Predictions of a model fitted to DFT for real and hypothetical materials (not calculations):

We ran ML-r²SCAN on La3ZnTiS7 (P63, No. 173) and found that its vibrational contribution to the free energy at 1000 K is -376 meV/atom. We ran ML-r2SCAN+rVV10 on NdSc2TlAs6Se14 (P-1, No. 2) (at a temperature of 300 K) and found that its κph with boundary scattering for 100 nm grains is 0.5 W/(m K). When La4Ce4CuSb2Au5 (P1, No. 1) is calculated with ML-r²SCAN, the maximum Drude plasma frequency is 1.8 eV. When RuBe2 (I41/amd, No. 141) is calculated with ML-r²SCAN, the ε2 at 1.5 eV excluding the intraband (Drude) term is 33.